Ti2Pd3 on c-BN(110) by ML-r2SCAN -> interface energy E_int 2.90 J m⁻²
SrPbCa2O2Se2 in P3m1, trigonal by ML-r2SCAN -> E_form -2.26 eV/atom
Y6ZnTe3S2 in C2/m, monoclinic by ML-r2SCAN+rVV10 -> estimated E_gap 0.00 eV
Cs2TiSO6 in Pnn2 by ML-GW (G0W0@r2SCAN) -> estimated E_gap 6.82 eV
Na2Sn(NO3)4 in Cm, monoclinic by ML-r2SCAN -> E_form -0.81 eV/atom
ZnGaAlO4 (121) in Imma, orthorhombic by an ML model of the study of adsorption in HSE06 (starting from r2SCAN's structures) -> HSE06 adsorption energy of CO -0.64 eV
non-crystalline As–Te–S (30 at.% As, 54 at.% Te and 16 at.% S) by ML-r2SCAN+rVV10 (remark: a learned potential made the glass) -> Young's modulus of elasticity 18.5 GPa
La4C9 in R3c, rhombohedral, C vacancy defect (VC) by ML-DD-RSH-CAM (remark: further charges may be stable) -> E(+/0) - E_VBM 1.12 eV
MgTa2O6 (100) with a MgO (100) overlayer by ML-r2SCAN+rVV10 with HSE06 band edges -> barrier height for holes going from the film to the substrate 0.62 eV
CsMnIrH6 in P213, Mn vacancy by ML-r2SCAN with HSE06 band edges (remark: further charges may be stable) -> E(0/-) - E_VBM 1.80 eV
SeAg3As2 in C2/m, monoclinic, neutral Ag vacancy defect (VAg), μ_Ag at the Ag-rich limit by ML-r2SCAN -> defect formation energy 0.37 eV
C12H18N4 in P21/c by ML-r2SCAN+rVV10 -> hole effective mass 5.8 mₑ
La9Gd3OCl34 in Pm, (110) surface by ML-r2SCAN -> surface energy σ 0.23 J m⁻²
ScUNi4Al2 in P-6m2, hexagonal by ML-r2SCAN -> shear elastic modulus 53 GPa
InAs/Hg0.1875Zn0.8125S0.0625Te0.9375 on GaAs(001) by ML-HSE06 with spin–orbit coupling (remark: this method failed a lab check) -> barrier height for holes going from the first layer to the second layer -0.13 eV
CuSn2In3 (110) in Cc, monoclinic by an ML model of the study of adsorption in HSE06+D4 (starting from r2SCAN's structures) -> HSE06-D4 adsorption energy of OH -0.07 eV
BaSr2Ti2O7 in I4/mmm, tetragonal by ML-HSE06 -> estimated E_gap 3.39 eV
Tl2PuS3 (001) in P2_1/m, monoclinic by ML-r2SCAN+rVV10 -> surface energy σ 0.27 J m⁻²
Zn2Se2S in Immm, orthorhombic by ML-r2SCAN+rVV10 -> shear elastic modulus 21.8 GPa
TaPd2Pt5 in I4/mmm by ML-r2SCAN -> K0 247 GPa
La3NiInS7 in P6_3, hexagonal by ML-HSE06 -> ion-clamped dielectric constant 6.24
non-crystalline Si-Sc-O-N (cation ratio Si:Sc = 58:42, N/(N+O) = 0.38) by ML-r2SCAN (remark: a learned potential made the glass) -> estimated energy gap including band tails 3.10 eV
fcc Ge, Fe at infinite dilution by ML-r2SCAN -> heat of solution with respect to the pure elemental solute 1.16 eV
Be3Te2S in Cc, monoclinic by ML-HSE06 with spin-orbit coupling where it matters, over all directions -> electron band mass 0.38 mₑ